Machine-learning estimates, not calculations

The C–W complex (C_N–W_Ga) in gallium(III) nitride was studied in surrogate HSE06 (remark: shallow levels aren't counted), where its (2+/+) defect level above the top of the valence band equals 1.9 eV.

The As–vacancy complex (As_O–Vac_O) in hexagonal lanthana was studied in ML-estimated HSE06 (remark: shallow levels aren't counted), where its (5+/3+) defect level above the top of the valence band equals 1.79 eV.

Within ML-estimated HSE06, the Sn–Be complex (Sn_Ge–Be_i) in germanium (remark: shallow levels aren't counted) is found to have a (2+/0) defect level above the top of the valence band of 0.33 eV.

The O–Y complex (O_N–Y_Al) in aluminum nitride was studied in estimated HSE06 (remark: shallow levels aren't counted), where its (0/-) defect level above the top of the valence band equals 4.95 eV.

Within estimated HSE06, the Al–Ni complex (Al_In–Ni_i) in indium(III) phosphide (remark: shallow levels aren't counted) is found to have a (+/0) defect level above the top of the valence band of 0.39 eV.

Within ML-HSE06, the Si–Ta complex (Si_B–Ta_B) in h-boron nitride (P6_3/mmc, no. 194) (remark: shallow levels aren't counted) is found to have a (-/2-) defect level above the top of the valence band of 5.53 eV.

Na on Si's site next to interstitial Mn in diamond cubic Si (Fd-3m) was studied in ML-predicted HSE06 (remark: shallow levels aren't counted), where its (+/0) defect level above the top of the valence band equals 0.64 eV.

The Pt–vacancy complex (Pt_C–Vac_C) in 4H-silicon carbide (P6_3mc, no. 186) was studied in ML-HSE06 (remark: shallow levels aren't counted), where its (0/-) defect level above the top of the valence band equals 2.22 eV.